Surrogate-model predictions

## I4/mcm Nb5Ge3(101) on Fm-3m Ag(111)
estimated r²SCAN+rVV10 results
work of separation per unit area: 2.36 J/m2

## P63/mmc PtSb(10-10) on Fm-3m Th(111)
estimated r²SCAN+rVV10 results
work of separation per unit area: 2.55 J/m2

## MoSi₂(001) (molybdenum disilicide structure)–Sr(001) interface
estimated r²SCAN+rVV10 results
remark: this method has passed no lab check, and failed one on pairs that react
interface separation energy: 2.08 J/m2

## hexagonal Tb(0001)/hexagonal GaS(0001) interface
estimated r²SCAN+rVV10 results
remark: this method failed a lab check: work of separation
work of separation per unit area: 2.43 J/m2

## cubic LaNi₂(111)/hexagonal Pt₂Si₃(0001) interface
estimated r²SCAN+rVV10 results
work of separation per unit area: 2.76 J/m2

## Pm-3m Ba3SnO(110) on F-43m BP(110)
estimated r²SCAN+rVV10 results
remark: this method failed a lab check: work of separation
work of separation per unit area: 1.08 J/m2

## hexagonal Ti₂InN(0001)/hexagonal Y₅Si₃(0001) interface
estimated r²SCAN+rVV10 results
work of separation per unit area: 3.13 J/m2

## monoclinic Ni₃Sn₄(100)/hexagonal VB₂(101̄1) interface
estimated r²SCAN+rVV10 results
work of separation per unit area: 3.06 J/m2